formula & space group & theory & ε(0) \\
\hline
orthorhombic PtS2 & Pnma, no. 62 & ML-r2SCAN and r2SCAN+rVV10 & 14.6 \\